{"formula": "ZrCu5 on Si(001), with segregated N", "xc": "ML-r2SCAN with HSE06 band edges", "remark": "this method failed a lab check", "n-SBH [eV]": 0.30}